{"compound": "Ra2ScVO6", "space_group": "Fm-3m", "method": "ML-DFT-r2SCAN", "bulk modulus K [GPa]": 153}
{"compound": "Ti3Mo10C8", "space_group": "C2/m", "method": "ML-DFT-r2SCAN", "bulk modulus K [GPa]": 276}
{"compound": "silver gallium telluride", "space_group": "I-42d", "method": "ML-r²SCAN+rVV10", "bulk modulus K [GPa]": 49.4}
{"compound": "cesium sulfamate", "space_group": "Pnma", "method": "ML-DFT-r2SCAN", "bulk modulus K [GPa]": 18.8}
{"compound": "Y3PdO6", "space_group": "R-3", "method": "ML-DFT-r2SCAN", "bulk modulus K [GPa]": 152}
{"compound": "SrCdAu2Sb2", "space_group": "Pm", "method": "ML-DFT-r2SCAN", "bulk modulus K [GPa]": 63}
{"compound": "BaMnV2O8", "space_group": "P-3", "method": "ML-r²SCAN+U", "bulk modulus K [GPa]": 42.0}
{"compound": "LuNb6Se7S", "space_group": "Pmn21", "method": "ML-DFT-r2SCAN", "bulk modulus K [GPa]": 114}
{"compound": "Er2CuAl3", "space_group": "R-3m", "method": "ML-DFT-r2SCAN", "bulk modulus K [GPa]": 91}
{"compound": "BeMoGeO6", "space_group": "R3m", "method": "ML-DFT-r2SCAN", "bulk modulus K [GPa]": 179}
{"compound": "Sr12CaZr2CdB12O36", "space_group": "P-1", "method": "ML-r²SCAN+rVV10", "bulk modulus K [GPa]": 91}
{"compound": "WMoO6", "space_group": "Pmn21", "method": "ML-r²SCAN+U+rVV10", "bulk modulus K [GPa]": 76}
{"compound": "Mn3In3F11", "space_group": "P1", "method": "ML-r²SCAN+U", "bulk modulus K [GPa]": 42.6}
{"compound": "Mg5Zn4Ga", "space_group": "Pmmn", "method": "ML-DFT-r2SCAN", "bulk modulus K [GPa]": 55}
{"compound": "Lu2MgVClO6", "space_group": "Pnnm", "method": "ML-DFT-r2SCAN", "bulk modulus K [GPa]": 91}
{"compound": "SrLa(O2)2F", "space_group": "Cm", "method": "ML-DFT-r2SCAN", "bulk modulus K [GPa]": 85}
{"compound": "HfInS2", "space_group": "P63/mmc", "method": "ML-r²SCAN+rVV10", "bulk modulus K [GPa]": 52}
{"compound": "rubidium niobate", "space_group": "Cm", "method": "ML-DFT-r2SCAN", "bulk modulus K [GPa]": 76}
{"compound": "Th3Fe2Ag3", "space_group": "Cmcm", "method": "ML-DFT-r2SCAN", "bulk modulus K [GPa]": 79}
{"compound": "BeIrSbSe2", "space_group": "Pca21", "method": "ML-r²SCAN+rVV10", "bulk modulus K [GPa]": 118}
{"compound": "AlFe6Si8As3", "space_group": "P1", "method": "ML-DFT-r2SCAN", "bulk modulus K [GPa]": 174}
{"compound": "Cs8IrMo6O24", "space_group": "C2/m", "method": "ML-DFT-r2SCAN", "bulk modulus K [GPa]": 22.2}
{"compound": "La2CoSe", "space_group": "Cmcm", "method": "ML-r²SCAN+rVV10", "bulk modulus K [GPa]": 59}
{"compound": "Co10Cu5Pd3Pt2", "space_group": "P3m1", "method": "ML-DFT-r2SCAN", "bulk modulus K [GPa]": 197}